Estimates, from a fitted model

Columns: ML-estimated formation enthalpy [eV per atom]; ML-estimated Debye temperature [kelvin]; ML-estimated compression modulus [GPa]
BaNbF7, -3.64 285 41
Cs2SrZnI6, -1.59 110 13
SeSr3, -1.11 176 23
Ba2Te4IrO12, -1.66 239 42
K6Si6Bi2Se23, -0.74 171 19
orthorhombic CuGe4 (Aea2, orthorhombic), 0.04 326 80
Y2B6SF28, -3.14 272 16
potassium hexafluorostannate (K2SnF6), -2.98 257 26
Ag3Cr2NaS12W2, -0.62 234 48
Gd2Si17, -0.16 472 100
BaLi4H3SeF7, -2.55 337 36
Sm2STe2, -1.88 214 54
LaIn4Fe, -0.31 223 71
Rb3TiCl7, -2.07 168 14
cubic LaRh (Pm-3m, cubic), -0.70 182 80
TiCr, -0.04 410 140